Predictions of a model fitted to DFT for known or invented materials (not calculations):

[ML-HSE06 with spin–orbit coupling] Zn0.5Cd0.5Se0.5Te0.5/Cd0.625Hg0.375Te heterojunction, strained to CdTe (001): estimated band gap Eg of Zn0.5Cd0.5Se0.5Te0.5 = 0.90 eV
[ML-r2SCAN meta-GGA] Ag2Au8Ga [C2/m]: minimum plasma frequency = 6.37 eV
[ML-r2SCAN meta-GGA] ordered Ba0.5Sr0.5Ra3S2O2 [Cmmm]: lattice vibrational free energy at 600 K = -196 meV/atom
[ML-r2SCAN meta-GGA] (1 0 -1) CaO6Sr5 surface [C2/m]: estimated forbidden gap width at the crystal surface = 3.09 eV
[ML-r2SCAN meta-GGA] GeIrLiN4 [Imma]: E(next same-spin CB) − E(lowest CB) = 0.07 eV
[ML-r²SCAN+rVV10] Zn (0001) in contact with Si-terminated 312 MAX-structured Ti3SiC2 (0001) (remark: this method failed a lab check): equilibrium contact angle = 0 °
[ML-r2SCAN meta-GGA] AlBa3N3 [P2_1/c]: integrated molar absorption coefficient of the strongest IR band = 1349 km/mol
[ML-r2SCAN meta-GGA] AlBe2LiS4 [Pmn2_1]: atomisation energy per atom = 4.38 eV/atom